# Approximate values from a learned model for real and hypothetical materials

compound  space group  system  functional  remark  (0/-) CTL above the VBM [eV]
CaBi2O4 (calcium bismuth oxide)  P-1, No. 2  Li_Ca  ML-r2SCAN with HSE06 band edges  further charges may be stable  0.89
GdTb7O12 (gadolinium terbium oxide)  C2/c, No. 15  V_O  ML-r2SCAN with HSE06 band edges  further charges may be stable; 4f levels left out  5.26
Al2GeO5  Imm2, No. 44  Ge_O  ML-HSE06  further charges may be stable  4.11
AgCuHgSiSe4  I-4, No. 82  N_Se  ML-HSE06  further charges may be stable  0.11
Y2BiScS6 (yttrium bismuth scandium sulfide)  Ibca, No. 73  Y_Sc  ML-r2SCAN+rVV10 with HSE06 band edges  further charges may be stable  2.54
ordered Mg0.75Cd0.25Te  P-4m2, No. 115  Co_Mg  ML-r2SCAN+rVV10 with HSE06 band edges  further charges may be stable  2.14
BeSiP2  I-42d  P vacancy  ML-HSE06  further charges may be stable  1.70
zirconyl oxalate (ZrO(C2O4))  Pnma, No. 62  V_O  ML-DD-RSH-CAM  further charges may be stable  5.87
HgV2O6  C2/m  Ag on Hg's site  ML-HSE06  further charges may be stable  1.27
InAl2As3 (indium aluminum arsenide)  Cc, No. 9  Ga_In  ML-r2SCAN+rVV10 with HSE06 band edges  further charges may be stable  2.19
ZrRhSb (zirconium rhodium antimonide)  F-43m, No. 216  C_Sb  ML-HSE06  further charges may be stable  0.30
chalcopyrite In0.5Ga0.5Sb  -  Zn_In  ML-r2SCAN with HSE06 band edges  further charges may be stable  0.01
RaCa3Te2O10  P21/c  V on Ca's site  ML-DD-RSH-CAM  further charges may be stable  5.17
ordered Hf0.75Zr0.25O2  P-1, No. 2  P_O  ML-r2SCAN with HSE06 band edges  further charges may be stable  3.16
diarsenic triselenide (As2Se3)  P-1, No. 2  As_Se  ML-HSE06  further charges may be stable  0.96
zinc-blende beryllium telluride  -  N_Te  ML-r2SCAN with HSE06 band edges  further charges may be stable  0.10
Au8GeS6  Pna2_1, No. 33  Au_S  ML-r2SCAN+rVV10 with HSE06 band edges  further charges may be stable  0.92
AgPt2S3 (silver platinum sulfide)  C2/m, No. 12  Pt_S  ML-r2SCAN+rVV10 with HSE06 band edges  further charges may be stable  0.61
Al2MoO6 (aluminum molybdenum oxide)  P4_2/mnm, No. 136  Mg_Al  ML-r2SCAN with HSE06 band edges  further charges may be stable  0.45
ditin trisulfide (Sn2S3)  Pnma, No. 62  Ga_S  ML-r2SCAN+rVV10 with HSE06 band edges  further charges may be stable  0.72
CaLa2ZrO6 (calcium lanthanum zirconium oxide)  R3, No. 146  Mg_Ca  ML-r2SCAN with HSE06 band edges  further charges may be stable  5.39
Fr2Li2SiO4  P-1  F on O's site  ML-r2SCAN with HSE06 band edges  further charges may be stable  4.58
MgSnP2 (magnesium tin phosphide)  P6_3/mcm, No. 193  Sn_P  ML-HSE06  further charges may be stable  0.70
BaLaAuSeS2  Cmcm, No. 63  V_Au  ML-r2SCAN+rVV10 with HSE06 band edges  further charges may be stable  0.11